Surrogate-model predictions

* germanium oxide [No. 136], diffusion of O-site N via O vacancies, rutile, -1 charge state: ML-estimated r2SCAN migration barrier 3.69 eV
* c-boron nitride, Mn–Cu complex (Mn(i)–Cu(i)): estimated HSE06 complex binding energy (> 0 is attractive) for (Cu(i)-Mn(i))[+] formed from Cu(i)[+] + Mn(i)[0] 1.18 eV
* monoclinic HfO2 [P21/c], Te on O's site next to interstitial Cu: ML-predicted HSE06 (remark: shallow levels aren't counted) (+/-) transition level above the valence band 4.71 eV
* α-aluminium oxide, S–As complex (S(O)–As(O)): ML-HSE06 (remark: shallow levels aren't counted) (+/0) donor level above the valence band 3.25 eV
* 4H-SiC [P63mc], Si on C's site next to a vacancy of C: estimated HSE06 complex binding energy (> 0 is attractive) for (Si(C)-Va(C))[2-] formed from Si(C)[0] + Va(C)[2-] 1.37 eV
* zirconium oxide [No. 137], Co(i) diffusion, tetragonal, +1 charge state: estimated HSE06 migration barrier 1.55 eV